According to ML-r²SCAN+rVV10, tetragonal AgPb4O4Br [P4/n] (for T = 300 K) has a mode-heat-capacity-weighted average anharmonic linewidth as a percentage of frequency of 4.52.